Estimates for ideal, clean interfaces

monoclinic niobium pentoxide (111) grown on trigonal magnesium bromide (0001) / estimated r²SCAN+rVV10 / ideal work of separation (W_sep): 0.25 J/m2